Estimated by a model fitted to DFT

Formula, Theory, Remark, Work of separation W_sep [J/m^2]
P6/mmm TiB2(10-11) on Fm-3m TiN(100), estimated r2SCAN+rVV10, -, 2
ZrW2(110) covered by VIr3(110), estimated r2SCAN+rVV10, -, 6.85
P63/mmc Be(0001) on F-43m GaAs(110), estimated r2SCAN+rVV10, this method failed a lab check: work of separation, 1.27
BiGaO3(010) covered by Nb3Si(100), estimated r2SCAN+rVV10, this method failed a lab check: work of separation, 1.75
ThOSe(001) covered by MoSe2(0001), estimated r2SCAN+rVV10, -, 0.28
CrSb(0001) covered by VN(100), estimated r2SCAN+rVV10, -, 2.2
Bi2O2Se(101) covered by Bi2O2S(110), estimated r2SCAN+rVV10, -, 1.26
P4/mbm V3B2(201) on Pm-3m YPt3(110), estimated r2SCAN+rVV10, -, 5.01